ML-r2SCAN+rVV10 predicts that Nb (110)/MoC (10$\bar{1}$1) (remark: this method failed a lab check) has a work of separation of 4.5 J/m².
ML-r2SCAN+rVV10 predicts that Ga (010)/NiGe (210) (remark: this method failed a lab check) has a work of separation of 2.0 J/m².
ML-r2SCAN+rVV10 gives Ag (001)/TaC (110) (remark: this method failed a lab check) a work of separation of 2.5 J/m².
ML-r2SCAN+rVV10 gives Ba (110)/CuAlO$_2$ (01$\bar{1}$2) (remark: this method failed a lab check) a work of separation of 1.2 J/m².
ML-r2SCAN+rVV10 predicts that Nb(110) on Si2N2O(010) (sinoite structure) (remark: this method failed a lab check) has a work of separation of 3.0 J/m².
ML-r2SCAN+rVV10 predicts that Cu$_3$Au (111)/BaO-terminated BaZrO$_3$ (001) (remark: this method failed a lab check) has a work of separation of 0.8 J/m².
ML-r2SCAN+rVV10 gives Mo (110)/diamond-structured C (110) (remark: this method failed a lab check) a work of separation of 5.6 J/m².
ML-r2SCAN+rVV10 predicts that Ru (0001)/MgF$_2$ (101) (remark: this method failed a lab check) has a work of separation of 0.7 J/m².
ML-r2SCAN+rVV10 predicts that In (101)/Li$_2$SiO$_3$ (100) (remark: this method failed a lab check) has a work of separation of 0.4 J/m².
ML-r2SCAN+rVV10 predicts that Sn (100)/SnO$_2$ (110) (remark: this method failed a lab check) has a work of separation of 1.2 J/m².
ML-r2SCAN+rVV10 predicts that Zn (0001)/Ni$_2$Si (100) (remark: this method failed a lab check) has a work of separation of 2.4 J/m².
ML-r2SCAN+rVV10 gives Cu (111)/α-cristobalite-structured SiO$_2$ (111) (remark: this method failed a lab check) a work of separation of 0.6 J/m².
ML-r2SCAN+rVV10 gives Cr (110)/Si-terminated CoSi (111) (remark: this method failed a lab check) a work of separation of 4.1 J/m².
ML-r2SCAN+rVV10 gives AgMg (110)/CoSi$_2$ (110) (remark: this method failed a lab check) a work of separation of 2.5 J/m².
ML-r2SCAN+rVV10 gives Nb (110)/Ti-terminated Ti$_3$AlC$_2$ (0001) (remark: this method failed a lab check) a work of separation of 4.4 J/m².
ML-r2SCAN+rVV10 gives Mo (110)/V-terminated SrVO$_3$ (001) (remark: this method failed a lab check) a work of separation of 3.2 J/m².
ML-r2SCAN+rVV10 gives Re(0001) on B-ended YB2(0001) (aluminium diboride structure) (remark: this method failed a lab check) a work of separation of 5.9 J/m².
ML-r2SCAN+rVV10 predicts that Ni(111) on W-ended W2B(001) (CuAl2 structure) (remark: this method failed a lab check) has a work of separation of 5.5 J/m².
ML-r2SCAN+rVV10 gives Ba(110) on Nb2O5(110) (B-type pentoxide structure) (remark: this method failed a lab check) a work of separation of 2.2 J/m².
ML-r2SCAN+rVV10 gives Pt(001) on ZrN(001) (rock salt structure) (remark: this method failed a lab check) a work of separation of 4.1 J/m².
ML-r2SCAN+rVV10 predicts that Al$_3$Sc (111)/baddeleyite-structured HfO$_2$ (001) (remark: this method failed a lab check) has a work of separation of 1.5 J/m².
ML-r2SCAN+rVV10 gives Li (110)/Pd$_2$Si (11$\bar{2}$1) (remark: this method failed a lab check) a work of separation of 2.3 J/m².
ML-r2SCAN+rVV10 predicts that Cu$_3$Au (111)/Zr-terminated Zr$_2$SnC (0001) (remark: this method failed a lab check) has a work of separation of 3.9 J/m².
ML-r2SCAN+rVV10 predicts that CoAl (110)/corundum-structured In$_2$O$_3$ (0001) (remark: this method failed a lab check) has a work of separation of 1.5 J/m².
ML-r2SCAN+rVV10 predicts that Ta (110)/4H-structured SiC (11$\bar{2}$0) (remark: this method failed a lab check) has a work of separation of 4.1 J/m².
ML-r2SCAN+rVV10 gives Zr (0001)/LaScO$_3$ (001) (remark: this method failed a lab check) a work of separation of 2.2 J/m².
ML-r2SCAN+rVV10 predicts that Ru (0001)/Sr$_2$TiO$_4$ (001) (remark: this method failed a lab check) has a work of separation of 1.0 J/m².
ML-r2SCAN+rVV10 gives CuZn(110) on KMgF3(110) (cubic perovskite structure) (remark: this method failed a lab check) a work of separation of 0.5 J/m².
ML-r2SCAN+rVV10 predicts that Ti (0001)/C-terminated WC (0001) (remark: this method failed a lab check) has a work of separation of 6.6 J/m².
ML-r2SCAN+rVV10 gives Bi (0001)/Y$_2$Si$_2$O$_7$ (110) (remark: this method failed a lab check) a work of separation of 0.3 J/m².
ML-r2SCAN+rVV10 gives CuZn (110)/LaOBr (001) (remark: this method failed a lab check) a work of separation of 0.3 J/m².
ML-r2SCAN+rVV10 gives Al$_3$Sc (111)/BaO (001) (remark: this method failed a lab check) a work of separation of 1.0 J/m².